{"formula": "Sr2Ga2O5", "sg": "Ima2", "xc": "ML-r²SCAN", "highest phonon frequency ω_max [cm-1]": 751}
{"formula": "LaZn₅(0001) contact to AuI(001)", "xc": "ML-r2SCAN+rVV10 with HSE06 band edges", "remark": "this method failed a lab check", "Schottky barrier Φ_p [eV]": 0.87}
{"formula": "ScGeTe₄", "sg": "Imma", "xc": "ML-r2SCAN+rVV10", "largest principal plasma frequency [eV]": 4.19}
{"formula": "Hf2Nb4C3P3", "sg": "C2/c", "xc": "ML-r²SCAN", "DOS at E_F [per eV per atom]": 0.240}